Task: estimate the ML-r2SCAN+rVV10 result for single-layer SnO contacted by Rh(110).
Answer: rigid work of separation 2.83 J/m^2

Q: What does ML-r2SCAN+rVV10 with HSE06 band edges give for P63/mmc AgCoO2(0001) contacted by Cmcm ZrSi(010) (remark: this method failed a lab check)?
A: The electron injection barrier is 1.51 eV.

Q: What does ML-r2SCAN with hybrid band edges give for Si0.6Hf0.4O2 on GaP (remark: a learned potential made the glass; this method failed a lab check)?
A: The conduction-edge offset (insulator relative to the semiconductor) is 2.55 eV.

Q: What does ML-HSE06 give for the Zn3Ba6SeS2O18(111) surface [C2, monoclinic] (from the bulk band edges)?
A: The ionization potential is 5.34 eV.

Q: What does ML-HSE06 give for C9H18ClN [P21, monoclinic]?
A: The estimated band-gap energy is 6.51 eV.

Q: What does ML-DD-RSH-CAM give for a vanadium self-interstitial in TaV3S4 [P-43m, cubic] (remark: further charges may be stable)?
A: The E(+1/0) - E_VBM is 1.40 eV.

Q: What does ML-r2SCAN+rVV10 give for F-43m CdSe(110) on 4H SiC(11-20) (remark: this method failed a lab check)?
A: The interfacial work of separation is 1.07 J/m^2.

Task: estimate the ML-r2SCAN, quasi-harmonic to first order result for ZnIrTi [Cmcm, orthorhombic].
Answer: r2SCAN-calculated average linear thermal expansivity at T = 300 K 9.1 ppm/°C

Task: estimate the ML-r2SCAN result for amorphous S62Y38 oxynitride with 20% N (remark: a learned potential made the glass).
Answer: estimated bandgap energy with band tails included 3.48 eV

Q: What does ML-HSE06 give for Sr7TeZr8F48 [P1, triclinic]?
A: The estimated band-gap energy is 3.98 eV.

Q: What does ML-HSE06 + SOC give for Si0.5Ge0.5/AlAs0.8125P0.1875 on GaAs(001) (remark: this method failed a lab check)?
A: The valence band offset Ev(first layer) − Ev(second layer) is 0.89 eV.

Task: estimate the ML-HSE06 + SOC result for the In0.1875Ga0.8125P0.8125Sb0.1875/Al0.625Ga0.375As heterojunction on a (110) Hg0.0625Mg0.9375S substrate (remark: this method failed a lab check).
Answer: conduction band offset Ec(second layer) − Ec(first layer) 0.06 eV

Task: estimate the ML-HSE06 result for YLu7Gd8O24 [P-1, triclinic].
Answer: estimated band-gap energy 5.93 eV

Task: estimate the ML-r2SCAN result for the Pt2PdZr6(10-17) surface [R-3m, rhombohedral].
Answer: surface energy σ 1.77 J/m^2

Task: estimate the ML-r2SCAN+rVV10 result for Zr3HfK8Se12 [C2/m, monoclinic].
Answer: hole effective mass mh* 1.05 m_0

Q: What does ML-r2SCAN give for KC3H3O4N2·H2O [Pnnm, orthorhombic]?
A: The me* is 4.2 m_0.

Task: estimate the ML-HSE06 on a learned potential's paths result for interstitial vanadium diffusion in VMgSiO4 [P4122, tetragonal] (ion charge: 2, path: the easiest).
Answer: migration barrier 1.06 eV

Task: estimate the ML-r2SCAN, quasi-harmonic to first order result for Fe5V3Se15 [Cc, monoclinic].
Answer: r2SCAN-calculated average linear thermal expansivity at T = 300 K 13.8 ppm/°C

Q: What does an ML model of the study of adsorption in HSE06+D4 (starting from r2SCAN's structures) give for the (100) surface of La2GaSi3 [Pmm2]?
A: The adsorption energy E_ads of CO calculated using HSE06 with the D4 dispersion correction is -1.00 eV.

Task: estimate the ML-r2SCAN+U result for BLa2Fe2O7 [I4/mmm, tetragonal].
Answer: estimated band-gap energy 0.04 eV

Task: estimate the ML-r2SCAN+rVV10 result for P-31m Ta2N(0001) covered by P6/mmm ZrB2(11-20) (remark: this method failed a lab check).
Answer: interfacial work of separation 5.36 J/m^2

Q: What does ML-r2SCAN give for MoWSrO7 [P21/c, monoclinic]?
A: The me* is 7.9 m_0.

Task: estimate the ML-r2SCAN result for Co3MnHf4 [Pmmm, orthorhombic].
Answer: shear modulus 86 GPa

Task: estimate the ML-HSE06+D3 result for SrSbS3I [C2/m, monoclinic].
Answer: estimated band-gap energy 2.11 eV